Learned estimates of DFT results

With an ML model of a dielectric-dependent hybrid + spin-orbit coupling, we obtain for the junction between KSbO₃ and NaTaO₃, pseudomorphic on BaZr₀.₅Ti₀.₅O₃(001) (remark: this method failed a lab check) a conduction-band offset (NaTaO₃ minus KSbO₃) of 2.71 eV. With an ML model of a dielectric-dependent hybrid + spin-orbit coupling, we obtain for Ba0.5Ca0.5Zr0.75Sn0.25O3/PbHfO3 on BaZr0.5Ti0.5O3(001) (remark: this method failed a lab check) a conduction-band offset (PbHfO₃ minus Ba₀.₅Ca₀.₅Zr₀.₇₅Sn₀.₂₅O₃) of -1.45 eV. With an ML model of a dielectric-dependent hybrid + spin-orbit coupling, we obtain for β-Al0.25In0.25Ga1.5O3/β-Sc1.25Ga0.75O3 on β-Ga2O3(−201) (remark: this method failed a lab check) a conduction-band offset (β-Sc₁.₂₅Ga₀.₇₅O₃ minus β-Al₀.₂₅In₀.₂₅Ga₁.₅O₃) of 1.15 eV. With an ML model of a dielectric-dependent hybrid + spin-orbit coupling, we obtain for the junction between β-AlIn₀.₅Ga₀.₅O₃ and β-Al₁.₅Bi₀.₅O₃, pseudomorphic on β-Ga₂O₃(001) (remark: this method failed a lab check) a conduction-band offset (β-Al₁.₅Bi₀.₅O₃ minus β-AlIn₀.₅Ga₀.₅O₃) of 0.28 eV. With an ML model of a dielectric-dependent hybrid + spin-orbit coupling, we obtain for the junction between β-Al₀.₇₅In₀.₅Ga₀.₇₅O₃ and β-Al₀.₂₅In₀.₂₅Ga₁.₅O₃, pseudomorphic on β-Al₀.₅In₀.₂₅Ga₁.₂₅O₃(010) (remark: this method failed a lab check) a conduction-band offset (β-Al₀.₂₅In₀.₂₅Ga₁.₅O₃ minus β-Al₀.₇₅In₀.₅Ga₀.₇₅O₃) of 0.02 eV. With an ML model of a dielectric-dependent hybrid + spin-orbit coupling, we obtain for β-Al0.5In0.25Ga1.25O3/β-Al0.5In0.5GaO3 on β-AlIn0.25Ga0.75O3(−201) (remark: this method failed a lab check) a conduction-band offset (β-Al₀.₅In₀.₅GaO₃ minus β-Al₀.₅In₀.₂₅Ga₁.₂₅O₃) of -0.17 eV. With an ML model of a dielectric-dependent hybrid + spin-orbit coupling, we obtain for the junction between LaAl₀.₅Ga₀.₅O₃ and Ba₀.₅Pb₀.₅Hf₀.₂₅Ge₀.₇₅O₃, pseudomorphic on K₀.₅Na₀.₅NbO₃(001) (remark: this method failed a lab check) a conduction-band offset (Ba₀.₅Pb₀.₅Hf₀.₂₅Ge₀.₇₅O₃ minus LaAl₀.₅Ga₀.₅O₃) of -1.75 eV. Calculations on NaNbO3/Sr0.5Pb0.5SnO3 on LaScO3(001) with an ML model of a dielectric-dependent hybrid + spin-orbit coupling (remark: this method failed a lab check) yield a conduction-band offset (Sr₀.₅Pb₀.₅SnO₃ minus NaNbO₃) of 0.59 eV. Calculations on LaScO3/CaSnO3 on NdScO3(001) with an ML model of a dielectric-dependent hybrid + spin-orbit coupling (remark: this method failed a lab check) yield a conduction-band offset (CaSnO₃ minus LaScO₃) of -2.30 eV. With an ML model of a dielectric-dependent hybrid + spin-orbit coupling, we obtain for the junction between β-Al₀.₅In₀.₅GaO₃ and β-AlIn₀.₂₅Ga₀.₇₅O₃, pseudomorphic on β-Al₀.₅In₀.₂₅Ga₁.₂₅O₃(2̄01) (remark: this method failed a lab check) a conduction-band offset (β-AlIn₀.₂₅Ga₀.₇₅O₃ minus β-Al₀.₅In₀.₅GaO₃) of 0.48 eV. With an ML model of a dielectric-dependent hybrid + spin-orbit coupling, we obtain for the junction between KSbO₃ and NaSbO₃, pseudomorphic on SrTiO₃(001) (remark: this method failed a lab check) a conduction-band offset (NaSbO₃ minus KSbO₃) of 1.52 eV. Calculations on the junction between AgNbO₃ and K₀.₅Na₀.₅SbO₃, pseudomorphic on YScO₃(001) with an ML model of a dielectric-dependent hybrid + spin-orbit coupling (remark: this method failed a lab check) yield a conduction-band offset (K₀.₅Na₀.₅SbO₃ minus AgNbO₃) of -1.21 eV. Calculations on the junction between β-Al₀.₇₅Ga₁.₂₅O₃ and β-AlGaO₃, pseudomorphic on β-Al₀.₅Ga₁.₅O₃(010) with an ML model of a dielectric-dependent hybrid + spin-orbit coupling (remark: this method failed a lab check) yield a conduction-band offset (β-AlGaO₃ minus β-Al₀.₇₅Ga₁.₂₅O₃) of 0.32 eV. With an ML model of a dielectric-dependent hybrid + spin-orbit coupling, we obtain for β-Al0.5In0.5GaO3/β-AlIn0.5Ga0.5O3 on β-AlGaO3(010) (remark: this method failed a lab check) a conduction-band offset (β-AlIn₀.₅Ga₀.₅O₃ minus β-Al₀.₅In₀.₅GaO₃) of 0.14 eV. Calculations on the junction between LaInO₃ and BaTiO₃, pseudomorphic on KTa₀.₇₅Nb₀.₂₅O₃(001) with an ML model of a dielectric-dependent hybrid + spin-orbit coupling (remark: this method failed a lab check) yield a conduction-band offset (BaTiO₃ minus LaInO₃) of -1.70 eV. Calculations on the junction between AgTaO₃ and BaSn₀.₂₅Ge₀.₇₅O₃, pseudomorphic on LSAT(001) with an ML model of a dielectric-dependent hybrid + spin-orbit coupling (remark: this method failed a lab check) yield a conduction-band offset (BaSn₀.₂₅Ge₀.₇₅O₃ minus AgTaO₃) of -1.97 eV. Calculations on KNbO3/SrHf0.25Ti0.75O3 on SrSnO3(001) with an ML model of a dielectric-dependent hybrid + spin-orbit coupling (remark: this method failed a lab check) yield a conduction-band offset (SrHf₀.₂₅Ti₀.₇₅O₃ minus KNbO₃) of 0.69 eV. Calculations on the junction between Ba₀.₅Sr₀.₅Sn₀.₂₅Ge₀.₇₅O₃ and SrSnO₃, pseudomorphic on PbTiO₃(001) with an ML model of a dielectric-dependent hybrid + spin-orbit coupling (remark: this method failed a lab check) yield a conduction-band offset (SrSnO₃ minus Ba₀.₅Sr₀.₅Sn₀.₂₅Ge₀.₇₅O₃) of 1.88 eV. With an ML model of a dielectric-dependent hybrid + spin-orbit coupling, we obtain for the junction between β-Al₀.₇₅Ga₁.₂₅O₃ and β-Al₀.₇₅In₀.₅Ga₀.₇₅O₃, pseudomorphic on β-Al₀.₇₅Ga₁.₂₅O₃(2̄01) (remark: this method failed a lab check) a conduction-band offset (β-Al₀.₇₅In₀.₅Ga₀.₇₅O₃ minus β-Al₀.₇₅Ga₁.₂₅O₃) of -0.49 eV. With an ML model of a dielectric-dependent hybrid + spin-orbit coupling, we obtain for BiInO3/BaZr0.75Sn0.25O3 on PbSnO3(001) (remark: this method failed a lab check) a conduction-band offset (BaZr₀.₇₅Sn₀.₂₅O₃ minus BiInO₃) of 1.17 eV. With an ML model of a dielectric-dependent hybrid + spin-orbit coupling, we obtain for the junction between BaHf₀.₂₅Sn₀.₇₅O₃ and SrHfO₃, pseudomorphic on BaHf₀.₂₅Sn₀.₇₅O₃(001) (remark: this method failed a lab check) a conduction-band offset (SrHfO₃ minus BaHf₀.₂₅Sn₀.₇₅O₃) of 1.96 eV. Calculations on the junction between PbSn₀.₅Ti₀.₅O₃ and KNb₀.₇₅Sb₀.₂₅O₃, pseudomorphic on Ba₀.₅Sr₀.₅HfO₃(001) with an ML model of a dielectric-dependent hybrid + spin-orbit coupling (remark: this method failed a lab check) yield a conduction-band offset (KNb₀.₇₅Sb₀.₂₅O₃ minus PbSn₀.₅Ti₀.₅O₃) of -0.79 eV. With an ML model of a dielectric-dependent hybrid + spin-orbit coupling, we obtain for the junction between AgNbO₃ and AgTaO₃, pseudomorphic on SrTiO₃(001) (remark: this method failed a lab check) a conduction-band offset (AgTaO₃ minus AgNbO₃) of 0.79 eV. With an ML model of a dielectric-dependent hybrid + spin-orbit coupling, we obtain for the junction between SrHfO₃ and PbGe₀.₅Sn₀.₅Se₃, pseudomorphic on SrTiO₃(001) (remark: this method failed a lab check) a conduction-band offset (PbGe₀.₅Sn₀.₅Se₃ minus SrHfO₃) of -2.97 eV. With an ML model of a dielectric-dependent hybrid + spin-orbit coupling, we obtain for the junction between LaScO₃ and KTaO₃, pseudomorphic on SrTiO₃(001) (remark: this method failed a lab check) a conduction-band offset (KTaO₃ minus LaScO₃) of -2.68 eV. With an ML model of a dielectric-dependent hybrid + spin-orbit coupling, we obtain for the junction between LaAl₀.₅Lu₀.₅O₃ and PbSnO₃, pseudomorphic on SrTiO₃(001) (remark: this method failed a lab check) a conduction-band offset (PbSnO₃ minus LaAl₀.₅Lu₀.₅O₃) of -3.11 eV. With an ML model of a dielectric-dependent hybrid + spin-orbit coupling, we obtain for the junction between SrSn₀.₇₅Ge₀.₂₅O₃ and SrTiO₃, pseudomorphic on SrTiO₃(001) (remark: this method failed a lab check) a conduction-band offset (SrTiO₃ minus SrSn₀.₇₅Ge₀.₂₅O₃) of 0.07 eV. Calculations on the junction between KTaO₃ and LaAlO₃, pseudomorphic on SrTiO₃(001) with an ML model of a dielectric-dependent hybrid + spin-orbit coupling (remark: this method failed a lab check) yield a conduction-band offset (LaAlO₃ minus KTaO₃) of 1.82 eV. Calculations on the junction between SrHfO₃ and Sr₀.₅Ca₀.₅Hf₀.₂₅Sn₀.₇₅O₃, pseudomorphic on BaSn₀.₅Ge₀.₅O₃(001) with an ML model of a dielectric-dependent hybrid + spin-orbit coupling (remark: this method failed a lab check) yield a conduction-band offset (Sr₀.₅Ca₀.₅Hf₀.₂₅Sn₀.₇₅O₃ minus SrHfO₃) of -1.07 eV. Calculations on the junction between PbZrO₃ and Ba₀.₅Sr₀.₅Zr₀.₅Sn₀.₅O₃, pseudomorphic on PbZrO₃(001) with an ML model of a dielectric-dependent hybrid + spin-orbit coupling (remark: this method failed a lab check) yield a conduction-band offset (Ba₀.₅Sr₀.₅Zr₀.₅Sn₀.₅O₃ minus PbZrO₃) of 1.76 eV. With an ML model of a dielectric-dependent hybrid + spin-orbit coupling, we obtain for Ba0.5Pb0.5TiO3/Ca0.5Pb0.5SnO3 on PbSnO3(001) (remark: this method failed a lab check) a conduction-band offset (Ca₀.₅Pb₀.₅SnO₃ minus Ba₀.₅Pb₀.₅TiO₃) of 0.56 eV. Calculations on the junction between KTaO₃ and Sr₀.₅Pb₀.₅SnO₃, pseudomorphic on NdScO₃(001) with an ML model of a dielectric-dependent hybrid + spin-orbit coupling (remark: this method failed a lab check) yield a conduction-band offset (Sr₀.₅Pb₀.₅SnO₃ minus KTaO₃) of 0.17 eV.